| Formula | Space group | Case | Theory | Remark | Result |
|---|---|---|---|---|---|
| MgIn/H-terminated diamond(111) Schottky junction | - | - | ML-r2SCAN with HSE06 band edges | this method failed a lab check | electron barrier 4.80 eV |
| C10H15LiO2S | P-1 | - | ML-HSE06 hybrid DFT | - | electronic permittivity 2.61 |
| amorphous Sb71Mg29 oxide | - | - | ML-r2SCAN meta-GGA | a learned potential made the glass | estimated gap with tail states 2.63 eV |
| F-43m GaAs(110) on P212121 GeF2(011) | - | - | ML-r2SCAN+rVV10 | this method failed a lab check | work of separation 0.39 J/m² |
| AgInTeSe | Cc | titanium atom occupying an indium lattice site (Ti_In), in the growth that favours it most | ML-r2SCAN+rVV10 with HSE06 band edges | further charges may be stable | formation energy with Fermi level in mid gap 1.22 eV |
| calcium zirconium oxide CaZrO3 | Pm-3m | - | ML-GGA-PBEsol | - | formation energy -3.19 eV per atom |
| tetragonal MgF2(100)/rhombohedral RbLuO2(10-14) | - | - | ML-r2SCAN+rVV10 with HSE06 band edges | - | valence offset (film less substrate) -4.80 eV |
| lanthanum gallium nitride La2GaN3 | C2/c | magnesium atom occupying a gallium lattice site (Mg_Ga) | ML-HSE06 hybrid DFT | further charges may be stable | transition level above valence band (0/-1) 0.19 eV |
| yttrium molybdenum oxide Y2Mo4O15 | P2_1/c | zirconium atom occupying an yttrium lattice site (Zr_Y) | ML-HSE06 hybrid DFT | further charges may be stable | transition level above valence band (+1/0) 3.89 eV |
| amorphous Si60Al21Y14V5 oxynitride with 36% N | - | - | ML-r2SCAN meta-GGA | a learned potential made the glass | estimated gap with tail states 2.91 eV |
| zinc-blende BeTe(110)/anti-Ruddlesden-Popper Ca4P2O(001) | - | - | ML-r2SCAN+rVV10 with HSE06 band edges | - | valence offset (film less substrate) -0.13 eV |
| (10-11)-oriented MgGa2Te2Se2 surface | P-3m1 | from the bulk band edges | ML-HSE06 hybrid DFT | - | ionization potential 5.95 eV |
| yttrium niobium iron oxide YNb3Fe4O12 | Im-3 | (100) surface, from the bulk band edges | ML-r2SCAN+U | - | ionization potential 4.03 eV |
| Ti7Fe16SiO40 | C2/c | - | ML-r2SCAN+U | - | hole mass 4.7 m_e |
| niobium oxide Nb2O5 | P4_12_12 | - | ML-GGA-PBEsol | - | static dielectric constant 36.9 |
| lead hafnium ruthenium oxide Pb2HfRuO6 | R3 | - | an ML model of a calculation of effective masses (r2SCAN on HSE06's structure, without spin-orbit coupling) | - | mean hole mass 2.63 mₑ |
| Fr2K4SeS2 | P-3m1 | - | ML-HSE06 hybrid DFT | - | estimated band gap 2.57 eV |
| Cr(110)–RuO2(100) (rutile structure) interface | - | - | ML-r2SCAN+rVV10 | this method failed a lab check | work of separation 4.37 J/m² |
| Mg-Ti-La compound MgTi2La3 | P4/mmm | - | ML-r2SCAN meta-GGA | - | bulk modulus 38.6 GPa |
| zirconium aluminum nitride Zr5Al2N3 | R-3m | neutral aluminum-site vacancy (V_Al), Al-rich | ML-r2SCAN meta-GGA | - | formation energy 3.13 eV |
| Zn0.25Cd0.75Se/InP heterojunction on a (110) InAs substrate | - | - | ML-HSE06 + SOC | this method failed a lab check | electron barrier from the first layer into the second -0.04 eV |
| LiSiC2 | I4_1/amd | - | ML-r2SCAN meta-GGA | - | mean linear thermal expansion at 300 K 12.2 ppm/K |
| (101)-oriented CrAsSe surface | Pnma | - | ML-r2SCAN+D4 | - | surface energy 0.83 J/m² |
| cubic CaO(100) deposited on cubic SrTe(100) | - | - | ML-r2SCAN+rVV10 | this method failed a lab check | work of separation 0.44 J/m² |
| Rb2HfSi3O9 | Cm | - | ML-r2SCAN meta-GGA | - | bulk modulus 71 GPa |
| monolayer Bi2Se3 on Zr(0001) | - | - | ML-r2SCAN+rVV10 with HSE06 band edges | this method failed a lab check | electron barrier -0.47 eV |
| Fe-Cu-Ag-Pd compound FeCu6Ag8Pd | Pmma | - | ML-r2SCAN meta-GGA | - | bulk modulus 127 GPa |
| MgZn4Si5As10 | P1 | - | ML-r2SCANh | - | electronic permittivity 9.8 |
| Mn-Ir-Al compound Mn2IrAl | I-4m2 | - | ML-r2SCAN meta-GGA | - | plasma frequency 2.93 eV |
| potassium titanium germanide KTiGe2 | P4_2/mnm | - | ML-r2SCAN meta-GGA | - | shear modulus 25.6 GPa |
| La0.86Al0.11B0.03O1.5 glass | - | - | ML-r2SCAN+rVV10 | a learned potential made the glass | Young's modulus 80 GPa |
| W(110) on BaO-ended BaZrO3(001) (cubic perovskite structure) | - | - | ML-r2SCAN+rVV10 with HSE06 band edges | - | electron barrier 0.88 eV |